{"formula": "tetragonal ZnSr4As2S8", "sg": "P4122", "xc": "ML-HSEsol", "static permittivity": 12}
{"formula": "monoclinic Cd3BeSeS3", "sg": "P21/c", "xc": "ML-r²SCAN+rVV10", "mean electron mass [m_e]": 0.21}